Rb3IO5 [Cmcm]
functional: ML-r²SCAN
electron density of states mass: 0.7 m_e

InLiSb2O7 [C2]
functional: ML-r²SCAN
electron density of states mass: 0.3 m_e

C9H10BF3N3P [P21]
functional: ML-r2SCAN+rVV10
electron density of states mass: 6 m_e

Al2BeTe4 [I-4]
functional: ML-r2SCAN+rVV10
electron density of states mass: 0.6 m_e

Al3P4O14 [P21/c]
functional: ML-r2SCAN+U
electron density of states mass: 1.7 m_e

ReOF [P4/mbm]
functional: ML-r2SCAN+U+rVV10
electron density of states mass: 2.4 m_e

CuCaCsH4 [P21/m]
functional: ML-r²SCAN
electron density of states mass: 1.5 m_e

PaAc3K3S8 [R-3m]
functional: ML-r2SCAN+rVV10
electron density of states mass: 1.3 m_e

Sc3P2N10H2 [P21/c]
functional: ML-r2SCAN+U
electron density of states mass: 6 m_e

V2Lu2Si3O12 [P-1]
functional: ML-r²SCAN
electron density of states mass: 13 m_e

Tl2TeBr2Cl4 [I4/m]
functional: ML-r2SCAN+rVV10
electron density of states mass: 1.5 m_e

ZrNaKSe3 [Cmcm]
functional: ML-r2SCAN+rVV10
electron density of states mass: 1.6 m_e

TcO3F [C2/c]
functional: ML-r2SCAN+rVV10
electron density of states mass: 7 m_e

Co2MnH2S2O11 [P-4m2]
functional: ML-r2SCAN+U
electron density of states mass: 19 m_e

Ge12H20N10O6Ga [P-1]
functional: ML-r2SCAN+rVV10
electron density of states mass: 1.2 m_e

BeWN2 [P63mc]
functional: ML-r²SCAN
electron density of states mass: 2.0 m_e